{"formula": "Hf6IrGa2", "sg": "Cmcm", "xc": "ML-r2SCAN", "bulk modulus [GPa]": 132}
{"formula": "amorphous Tl53Si47 oxynitride with 21% N", "xc": "an ML model of a learned potential", "density [g/cm³]": 4.36}
{"formula": "Ca4Ru2O7", "sg": "P2_1/c", "case": "neutral missing O atom, in the oxygen-rich limit", "xc": "ML-r2SCAN", "defect formation energy [eV]": 4.10}
{"formula": "Ca4Ba5Si", "sg": "C2/m", "xc": "ML-r2SCAN", "plasma frequency [eV]": 1.25}
{"formula": "amorphous Si65B21Li14 oxide", "xc": "ML-r2SCAN", "remark": "a learned potential made the glass", "static dielectric constant": 4.34}
{"formula": "amorphous In41Ge37Se22", "xc": "ML-r2SCAN with HSE06's shift", "remark": "a learned potential made the glass; this method failed a lab check", "predicted Tauc gap [eV]": 0.27}
{"formula": "Pd", "case": "dilute solid solution of tungsten", "xc": "ML-r2SCAN", "heat of solution from its element [eV]": -0.84}
{"formula": "Mo3Nb on amorphous SiO2", "xc": "ML-r2SCAN", "remark": "a learned potential made the glass", "unrelaxed work of separation [J/m²]": 1.92}
{"formula": "film of LiZn(100) on PbSe(111)", "xc": "ML-r2SCAN+rVV10", "remark": "this method failed a lab check", "work of separation [J/m²]": 1.02}
{"formula": "FeNbO4", "sg": "P3_121", "case": "T/K = 300", "xc": "ML-r2SCAN+U", "isotopically pure lattice thermal conductivity [W/(m K)]": 1.79}
{"formula": "Ge18H15ClO4", "sg": "Pmna", "xc": "ML-HSE06", "predicted band gap [eV]": 2.20}
{"formula": "Sc3Fe2Ge7", "sg": "Cmmm", "xc": "ML-r2SCAN", "plasma frequency [eV]": 2.99}
{"formula": "CaBi2O6", "sg": "P-31m", "xc": "ML-r2SCAN", "static permittivity": 11.6}
{"formula": "zinc-blende CaSe", "xc": "ML-r2SCAN", "mean linear thermal expansion at 300 K [ppm/K]": 5.5}
{"formula": "amorphous 77SiO2-23SnO2 (mol%)", "xc": "ML-r2SCAN", "remark": "a learned potential made the glass", "static dielectric constant": 5.31}
{"formula": "HfRh3Ga2", "sg": "P-3m1", "xc": "ML-r2SCAN", "predicted band gap [eV]": 0.00}